Task: estimate the ML-DFT-r2SCAN result for orthorhombic intermetallic NiIr$_{6}$Au [Cmmm, no. 65] (remark: probably metallic, and in good metals electrons carry most of the heat).
Answer: κ$_{min}$ 0.97 W/m·K

Q: What does ML-DFT-r2SCAN give for orthorhombic ZrV$_{2}$P (zirconium vanadium phosphide) [Cmcm, no. 63] (remark: probably metallic, and in good metals electrons carry most of the heat)?
A: The κ$_{min}$ is 1.43 W/m·K.

Q: What does ML-DFT-r2SCAN give for Sc4TbSn5 [P4/mmm, tetragonal] (remark: probably metallic, and in good metals electrons carry most of the heat)?
A: The κ$_{min}$ is 0.589 W/m·K.

Q: What does ML-DFT-r2SCAN give for trigonal SnY$_{2}$Se$_{3}$ (tin yttrium selenide) [P$\bar{3}$m1, no. 164] (remark: probably metallic, and in good metals electrons carry most of the heat)?
A: The κ$_{min}$ is 0.506 W/m·K.

Q: What does ML-DFT-r2SCAN give for orthorhombic intermetallic WPd$_{4}$Ag [Pmmm, no. 47] (remark: probably metallic, and in good metals electrons carry most of the heat)?
A: The κ$_{min}$ is 0.86 W/m·K.

Task: estimate the ML-r²SCAN+rVV10 result for NbTaTe5 [Cmcm] (remark: probably metallic, and in good metals electrons carry most of the heat).
Answer: κ$_{min}$ 0.389 W/m·K

Q: What does ML-DFT-r2SCAN give for orthorhombic GaSi$_{6}$ (gallium silicide) [Cmc2$_{1}$, no. 36] (remark: probably metallic, and in good metals electrons carry most of the heat)?
A: The κ$_{min}$ is 1.22 W/m·K.

Task: estimate the ML-DFT-r2SCAN result for orthorhombic intermetallic Dy$_{3}$In$_{6}$Ni$_{4}$Sn$_{3}$ [Cmcm, no. 63] (remark: probably metallic, and in good metals electrons carry most of the heat).
Answer: κ$_{min}$ 0.643 W/m·K

Q: What does ML-r²SCAN+rVV10 give for tetragonal LuTiN$_{2}$ (lutetium titanium nitride) [P4/nmm, no. 129] (remark: probably metallic, and in good metals electrons carry most of the heat)?
A: The κ$_{min}$ is 1.61 W/m·K.

Task: estimate the ML-DFT-r2SCAN result for cubic intermetallic CuCoSn [F$\bar{4}$3m, no. 216] (remark: probably metallic, and in good metals electrons carry most of the heat).
Answer: κ$_{min}$ 0.795 W/m·K

Task: estimate the ML-DFT-r2SCAN result for Rb2GeO2 [P3m1].
Answer: κ$_{min}$ 0.448 W/m·K

Q: What does ML-DFT-r2SCAN give for orthorhombic Pd$_{6}$Cu$_{5}$P (palladium copper phosphide) [Immm, no. 71] (remark: probably metallic, and in good metals electrons carry most of the heat)?
A: The κ$_{min}$ is 0.91 W/m·K.

Q: What does ML-DFT-r2SCAN give for orthorhombic intermetallic ZrRuCuZn [Pmmm, no. 47] (remark: probably metallic, and in good metals electrons carry most of the heat)?
A: The κ$_{min}$ is 0.91 W/m·K.

Q: What does ML-r²SCAN+rVV10 give for triclinic C$_{12}$H$_{24}$F$_{2}$CuN$_{4}$O$_{18}$Sr$_{2}$ [P$\bar{1}$, no. 2]?
A: The κ$_{min}$ is 1.07 W/m·K.

Q: What does ML-DFT-r2SCAN give for orthorhombic Sr$_{2}$NbO$_{4}$Cl [Pbcm, no. 57]?
A: The κ$_{min}$ is 0.818 W/m·K.

Q: What does ML-DFT-r2SCAN give for monoclinic Li$_{3}$ScRh$_{2}$O$_{6}$ (lithium scandium rhodium oxide) [C2/m, no. 12]?
A: The κ$_{min}$ is 1.62 W/m·K.